# Output of a DFT surrogate for real and hypothetical materials (not calculations)

BiRh8Y3 (R3m)
functional: ML-r2SCAN meta-GGA
shear modulus: 55 GPa

amorphous SiO2/HfO2 with an oxide layer of 75% Dy and 25% Ra
functional: ML-r2SCAN meta-GGA
remark: a learned potential made the glass; this method failed a lab check; the HfO2 is largely crystalline
threshold-voltage change (ΔV_TH): -0.60 V

bismuth (R-3m), dilute Sn impurity
functional: ML-r²SCAN+rVV10
dissolution energy from the elemental solute: 0.2 eV

Pd5Te3 (C222_1)
functional: ML-r²SCAN+rVV10
formation enthalpy: -0.3 eV atom⁻¹

Bi2Se2Te (R-3m), N substitutional on Te, at the defect's most favorable μ limit
functional: ML-r²SCAN+rVV10 with HSE06 band edges
remark: further charges may be stable
formation energy with the Fermi level at midgap: 3.2 eV

β-Ga2O3(-201) covered by ZrNi2Ga
functional: ML-r2SCAN meta-GGA
interface energy per unit area: -0.9 J m⁻²

Sb2SeTe2 (R-3m), N substitutional on Se
functional: ML-r²SCAN+rVV10 with HSE06 band edges
remark: further charges may be stable
(0/-) defect level above the top of the valence band: 0.0 eV

TaMo4B (P42/mmc), (102) surface
functional: ML-r2SCAN meta-GGA
work function: 4.3 eV